Machine-learning estimates, not calculations

With ML-HSE06, we obtain for the Hf_Al-K_i pair in alpha-Al2O3 in R-3c a binding energy evaluated at mid-gap of -0.24 eV. Calculations on a silver atom occupying a tungsten site paired with an extra, interstitial potassium atom in 2H-WSe2 in P63/mmc with estimated HSE06 yield a binding energy for Ag_W(-2) + K_i(+1) → Ag_W–K_i(-1) of 0.94 eV. With ML-predicted HSE06, we obtain for K on Hf's site next to Sr on Hf's site in monoclinic HfO2 a binding energy (positive if they attract) (between neutral defects) of 1.67 eV. With ML-HSE06, we obtain for a nearest-neighbor pair of a Lu atom occupying a Zr site and Ga on the Zr site in monoclinic ZrO2 (remark: shallow levels aren't counted) a E_C − ε(0/-2) of 3.84 eV.